Estimates from a network trained on simulations for materials that may not exist.

Task: estimate the ML-r2SCAN result for Ca3PdAl3Ge2 in P-62m, #189.
Answer: reflectance (650 nm) 53.8 %